# Estimates from a network trained on simulations

We ran ML-r2SCAN+rVV10 with HSE06 band edges on a Ta2C(0001) contact on Mg2SbN3(100) (Cmc21) (remark: this method failed a lab check) and found that its electron barrier height is 0.45 eV.
When a ZrS(001) contact on InGaAs2(001) [zincblende (100)] is calculated with ML-r2SCAN+rVV10 with HSE06 band edges (remark: this method failed a lab check), the electron barrier height is 0.02 eV.
We ran ML-r2SCAN+rVV10 with HSE06 band edges on P-6m2 NbN(10-10) on I-42d AgGaTe2(101) (remark: this method failed a lab check) and found that its electron barrier height is 0.91 eV.
When a PrCd(110) contact on LiCl(100), coincidence cell 2 is calculated with ML-r2SCAN+rVV10 with HSE06 band edges (remark: this method failed a lab check; 4f levels left out), the electron barrier height is 2.68 eV.
When Pmmn CuTe(001) on C2/c GdNbO4(010) is calculated with ML-r2SCAN+rVV10 with HSE06 band edges (remark: this method failed a lab check; 4f levels left out), the electron barrier height is 1.79 eV.
We ran ML-r2SCAN+rVV10 with HSE06 band edges on a Cr(111) contact on monoclinic Ga2O3(100) (remark: this method failed a lab check) and found that its electron barrier height is 0.04 eV.
When a TiSe2(0001) contact on Sr2TiO4(001) is calculated with ML-r2SCAN+rVV10 with HSE06 band edges (remark: this method failed a lab check), the electron barrier height is 2.91 eV.
When a W5Si3(110) contact on cubic CuI(111)B, coincidence cell 3 is calculated with ML-r2SCAN+rVV10 with HSE06 band edges (remark: this method failed a lab check), the electron barrier height is 1.82 eV.
We ran ML-r2SCAN+rVV10 with HSE06 band edges on a Nb2AlC(10-10) contact on MgO(100) (remark: this method failed a lab check) and found that its electron barrier height is 2.89 eV.
We ran ML-r2SCAN+rVV10 with HSE06 band edges on a Zr3Te(110) contact on Bi2O2Te(103) (remark: this method failed a lab check) and found that its electron barrier height is -0.46 eV.
We ran ML-r2SCAN+rVV10 with HSE06 band edges on Pm-3m NdCd(111) on Pmc21 AlGaN2(010) [wurtzite (10-10)] (remark: this method failed a lab check; 4f levels left out) and found that its electron barrier height is 1.95 eV.
When a Mg(0001) contact on ZrSe2(0001) is calculated with ML-r2SCAN+rVV10 with HSE06 band edges (remark: this method failed a lab check), the electron barrier height is 0.16 eV.